Formula  Space group  Functional  Permittivity at 633 nm (ε2)
La3Mg5Si6Pd17Au  P4/mmm, No. 123  ML-r2SCAN meta-GGA  15.0
LuCuSb2  P4/nmm, No. 129  ML-r2SCAN meta-GGA  17.3
WGaAl14  Amm2, No. 38  ML-r2SCAN meta-GGA  45.9
HfZr2Cu4P4  Pmm2, No. 25  ML-r2SCAN meta-GGA  18.5